Estimates, from a fitted model

For each compound: ML-estimated band gap [eV]; ML-estimated room-temperature thermal conductivity [W/(cm K)]; ML-estimated Young's modulus [GPa]; ML-estimated atomic volume [Å³]; ML-estimated Debye θ [K]
Zn$_2$OMo$_{0.1}$S$_{0.9}$ = 2.6 0.065 99 15.6 355
MgBeH$_8$N$_2$F$_6$ = 9.3 0.0244 46.6 8.4 462
Y1.8In0.2O3 = 5.4 0.054 173 14.6 481
ZnC$_4$TeH$_8$ = 2.9 0.0217 15.6 11.4 229
NaFeSe2 = 0.8 0.0285 27.5 24 193
Na$_3$SrZnH$_7$ = 4.0 0.0173 54 12.9 418
GdCd4B2.82P0.18O10 = 3.9 0.0201 100 12.0 364
CrNiCoO$_4$ = 1.8 0.0455 164 10.3 503
KCeS3 = 2.2 0.0165 48.2 27 246
K2Fe2Bi2Se3F8 = 1.7 0.0103 37.5 19.4 208
ZrCl0.75Br0.25O0.43 = 0.8 0.0202 76 20 266
Ba$_2$Sc$_2$B$_{3.88}$Fe$_{0.12}$O$_{11}$ = 3.6 0.0342 112 12.3 438
RbYZnSe$_3$ = 2.5 0.0122 43.6 28 199
Y$_3$BrO$_4$ = 5.7 0.0478 117 16.8 384
Ge$_{0.03}$Pb$_{0.97}$SiSO$_6$ = 5.1 0.0175 87 12.5 358
Na$_{2.85}$Ag$_{0.15}$As = 1.1 0.0132 33.9 25 276
K4HfS4 = 3.3 0.0117 22.6 31 198
Eu$_{0.95}$Sr$_{0.05}$Zn$_2$As$_2$ = 1.1 0.0292 88 22 268
Ag2.92Na0.08AsO4 = 1.8 0.0125 36.5 14.5 202
Li$_3$Te$_8$CuIn$_4$ = 1.3 0.0179 35.2 31 181
Na2ZnGeS4 = 3.2 0.0160 39.0 22 272
KAl0.21Te1.79O6 (Fd-3m) = 1.9 0.0327 123 14.3 371
La4Co(SbS5)2 = 1.1 0.0090 68 23 260
Tl$_2$CdGeS$_4$ = 2.3 0.0060 31.3 25 166